Estimated by a model fitted to DFT

{"formula": "Pm-3m TiRe(100) on R-3m KLaS2(10-11)", "xc": "surrogate r2SCAN+rVV10", "remark": "this method failed a lab check: work of separation", "ideal work of separation [J m-2]": 1.55}
{"formula": "cubic HfO2(110) covered by TiAl3(101)", "xc": "surrogate r2SCAN+rVV10", "remark": "this method failed a lab check: work of separation", "ideal work of separation [J m-2]": 2.12}
{"formula": "Cu2GeS3(010) covered by Pd4Se(100)", "xc": "surrogate r2SCAN+rVV10", "remark": "this method failed a lab check: work of separation", "ideal work of separation [J m-2]": 2.13}
{"formula": "NiWO4(120) covered by ZnGeP2(100)", "xc": "surrogate r2SCAN+rVV10", "ideal work of separation [J m-2]": 0.91}
{"formula": "PrOI(001) covered by ScAs(100)", "xc": "surrogate r2SCAN+rVV10", "remark": "this method failed a lab check: work of separation", "ideal work of separation [J m-2]": 0.2}
{"formula": "Cu(110) covered by TiGa3(101)", "xc": "surrogate r2SCAN+rVV10", "ideal work of separation [J m-2]": 3.25}
{"formula": "B-terminated ReB2(0001) covered by Au(001)", "xc": "surrogate r2SCAN+rVV10", "remark": "this method has passed no lab check, and failed one on pairs that react", "ideal work of separation [J m-2]": 1.78}
{"formula": "IrF3(10-14) covered by SnO2(100)", "xc": "surrogate r2SCAN+rVV10", "ideal work of separation [J m-2]": 2.23}
{"formula": "Mn2Au(110) covered by NiS(10-11)", "xc": "surrogate r2SCAN+rVV10", "ideal work of separation [J m-2]": 2.06}
{"formula": "β-Co(100) covered by PtCoO2(01-12)", "xc": "surrogate r2SCAN+rVV10", "ideal work of separation [J m-2]": 3.22}
{"formula": "PbI2(0001) [4H polytype] covered by K2O(111)", "xc": "surrogate r2SCAN+rVV10", "ideal work of separation [J m-2]": 0.3}
{"formula": "Fm-3m PbS(100) on R-3m RbErS2(0001)", "xc": "surrogate r2SCAN+rVV10", "ideal work of separation [J m-2]": 0.22}
{"formula": "Be(0001) covered by Ti3SiC2(0001)", "xc": "surrogate r2SCAN+rVV10", "ideal work of separation [J m-2]": 4.36}
{"formula": "Ti-terminated Ti5Si3(10−11) covered by Sb(0001)", "xc": "surrogate r2SCAN+rVV10", "remark": "this method has passed no lab check, and failed one on pairs that react", "ideal work of separation [J m-2]": 1.88}
{"formula": "cubic CuI(110) covered by Mg2NF(001)", "xc": "surrogate r2SCAN+rVV10", "ideal work of separation [J m-2]": 0.47}
{"formula": "TaC(110) covered by Co(0001)", "xc": "surrogate r2SCAN+rVV10", "remark": "this method has passed no lab check, and failed one on pairs that react", "ideal work of separation [J m-2]": 4.5}
{"formula": "P63/mcm Sc5Ge3(0001) on F-43m GaP(111)B", "xc": "surrogate r2SCAN+rVV10", "remark": "this method failed a lab check: work of separation", "ideal work of separation [J m-2]": 2.8}
{"formula": "P63/mmc NiSb(10-11) on R-3m As(0001)", "xc": "surrogate r2SCAN+rVV10", "ideal work of separation [J m-2]": 1.19}
{"formula": "RuS2(100) covered by Ni3N(0001)", "xc": "surrogate r2SCAN+rVV10", "remark": "this method failed a lab check: work of separation", "ideal work of separation [J m-2]": 2.67}
{"formula": "Fm-3m Pd(100) on R-3m CuRhO2(01-12)", "xc": "surrogate r2SCAN+rVV10", "remark": "this method failed a lab check: work of separation", "ideal work of separation [J m-2]": 2.3}
{"formula": "Ba2SnO4(001) covered by AgIn5Se8(001)", "xc": "surrogate r2SCAN+rVV10", "ideal work of separation [J m-2]": 0.49}
{"formula": "CuInSe2(110) covered by orthorhombic SrZrO3(001)", "xc": "surrogate r2SCAN+rVV10", "ideal work of separation [J m-2]": 1.04}
{"formula": "I41/a BaMoO4(101) on Pm-3m BaZrO3(110)", "xc": "surrogate r2SCAN+rVV10", "ideal work of separation [J m-2]": 0.85}
{"formula": "PbS(110) covered by MoSe2(0001)", "xc": "surrogate r2SCAN+rVV10", "ideal work of separation [J m-2]": 0.4}